Estimates for ideal, clean interfaces

ML-predicted r2SCAN+rVV10 gives a trigonal Sb₂Te(0001)/hexagonal tungsten carbide (101̄1) stack a separation work of 1.7 J m-2.

ML-predicted r2SCAN+rVV10 gives R-3m RbTbSe2(10-14) on F-43m ZnTe(110) a separation work of 0.4 J m-2.